Neural-network predictions for known or invented materials (not calculations)

Calculations on Zr$_{15}$GeO$_{32}$ (I-42m, #121) (at 300 K) with ML-r²SCAN yield an isotopically pure κ$_{ph}$ of 2.70 W/m-K.
Calculations on a (010)-oriented VPt$_{2}$ surface (Cmcm, #63) with ML-RPBE yield a ΔE_N (RPBE) of 0.22 eV.
Calculations on the (110) surface of InIr7N16 (P1) with ML-r²SCAN yield an E$_{surf}$ of 1.17 J/m^2.
With ML-HSE06, we obtain for a (010)-oriented YCl$_{3}$ surface (Cmcm, #63) (from the bulk band edges) a VBM depth below vacuum of 8.46 eV.
Calculations on C$_{18}$H$_{17}$FO$_{2}$Te (P-1, #2) with ML-HSE06 yield a predicted energy band gap of 3.65 eV.
With ML-r2SCAN+rVV10, we obtain for CsSrF$_{3}$ (Amm2, #38) a formation energy from the elements of -3.65 eV atom⁻¹.
Calculations on non-crystalline Nb/Ti-doped Ta$_{2}$O$_{5}$ (14 cation % Nb and 5 cation % Ti) with ML-r2SCAN with HSE06's shift (remark: a learned potential made the glass; this method failed a lab check) yield a predicted Tauc gap energy E$_{T}$ of 4.45 eV.
Calculations on S/Tl site exchange in TlAg(SO$_{4}$)$_{2}$ (C2/m, #12) (charge: 0) with ML-r²SCAN yield a formation energy of a pair of neighbouring anti-site defects of 3.41 eV.